| Formula | Functional | Interface energy [J/m²] |
|---|---|---|
| interface between Er5Si3 and Si(111), with B segregation | ML-r²SCAN | 0.5 |